Crystal  Space group  Case  Functional  Remark  Result
In(101)–Ni2Si(101) (Co2Si type) interface  -  -  ML-r2SCAN+rVV10  this method failed a lab check  reversible work per unit area to separate the interface into two free surfaces 2.21 J m-2
Mg2SnSiAs4  I-4, #82  bismuth at the silicon position  ML-r2SCAN+rVV10 with HSE06 band edges  further charges may be stable  donor level (0/1+) above Ev 1.05 eV
LaTeN3  C2/c, #15  tellurium-on-lanthanum antisite defect  ML-HSE  further charges may be stable  donor level (0/1+) above Ev 1.42 eV
Ti4PtC2  Cmcm, #63  -  ML-DFT-LDA  -  predicted E_gap 0.00 eV
PdIn on InP(110)  -  -  ML-r²SCAN  -  interface energy per unit area 0.78 J m-2
Pm-3m SrTiO3(110) on R-3m NiCl2(0001)  -  -  ML-r2SCAN+rVV10 with HSE06 band edges  -  VBO (SrTiO3 − NiCl2) 1.17 eV
Mg5CdO6  C2/m, #12  arsenic at the oxygen position  ML-HSE  further charges may be stable  acceptor ionization energy (1−/0) 2.85 eV
I4/mcm FeSn2(100)/Fm-3m CaF2(111)  -  -  ML-r2SCAN+rVV10  this method failed a lab check  work per unit area to separate the interface into two free surfaces 0.37 J m-2
C16H12F3NO4S  P-1, #2  -  ML-r2SCAN+rVV10  -  shear modulus μ 5.4 GPa
Rb3MnO3  P-1  -  ML-PBEsol+U  -  static dielectric constant κ 10.1
SrZnIn6CuAu  P4/mmm, #123  -  ML-r²SCAN  -  plasma frequency 5.60 eV
In0.0625Al0.9375N/In0.25Al0.75N on Al0.75Ga0.25N(0001)  -  -  ML-HSE06 + SOC  this method failed a lab check  CBO (In0.25Al0.75N − In0.0625Al0.9375N) -1.02 eV
BaMgCdSb2(101) slab  Pnma, #62  from the bulk band edges  ML-r²SCAN  -  VBM depth below vacuum 3.54 eV
K6Ti2O7  P21/c  -  ML-r²SCAN  -  shear modulus μ 18.5 GPa
a-Y-Zr-Ti-Ta-O (cation ratio Y:Zr:Ti:Ta = 30:25:24:21)  -  -  ML-r2SCAN+rVV10  a learned potential made the glass  E 119 GPa
KCuF5(010) slab  Immm, #71  from the bulk band edges  ML-r²SCAN  -  VBM depth below vacuum 8.26 eV